Estimates, from a fitted model

For each compound: ML-estimated indentation hardness [GPa]; ML-estimated rigidity modulus [GPa]; ML-estimated linear thermal expansion coefficient [10⁻⁶/K]
ScTaO4: 8.4 87 4.8
Ca$_{3}$GeO$_{5}$ (space group Cm, #8): 6.9 45.0 9.5
Rb$_{2}$FeTe$_{2}$: 0.97 7.9 25.9
Rb$_{2}$Cu$_{2}$Sb$_{2}$Se$_{5}$: 1.10 12.3 23.7
Gd$_{2}$Ba$_{2}$O$_{7}$: 4.36 45.5 15.7
Al$_{2}$TiO$_{4}$F$_{2}$: 11.1 95 7.8
CrRhCoGe: 6.4 71 11.3
BaLuCuS$_{3}$: 2.99 33.5 13.6
Be$_{2}$SnHg$_{2}$Se$_{6}$: 1.92 21.1 8.9
Sn$_{0.985}$Bi$_{0.015}$: 0.65 18.8 18.5
Ti0.3Ta0.7C: 28.2 224 7.2
HgGa$_{2}$GeS$_{6}$ (space group R3, #146): 3.41 21.2 8.8
Ti$_{0.56}$Hf$_{0.44}$Cu$_{2}$: 4.51 56 12.3
Ti$_{3}$AlN$_{2}$: 3.24 122 9.4
Li$_{1.28}$H$_{0.72}$Si$_{2}$O$_{5}$: 6.2 41.8 11.3
Be$_{3}$Lu$_{2}$C$_{6}$O$_{18}$: 5.6 39.2 7.2